These calculated values have been blurred a little, so none is exact

According to approximate HSE06, the 1NN complex of S substituting for C with a single H interstitial in diamond (C) has a charge-neutral pair binding energy of 3.48 eV.
At the approximate r2SCAN level, interstitially diffusing C with charge -2 in polar orthorhombic HfO2 shows a migration energy (along [0 0 1]) of 1.24 eV.
According to approximate r2SCAN, Mo interstitial with charge +6 in La2O3 [P-3m1] (hexagonal) has a hopping barrier for long-range diffusion (within the (0 0 1) plane) of 2.46 eV.
At the approximate HSE06 level, Pt occupying one Si site with O at an interstitial site as its nearest neighbour in diamond cubic Si [Fd-3m] shows a pair binding energy for a Fermi level at mid-gap of 0.69 eV.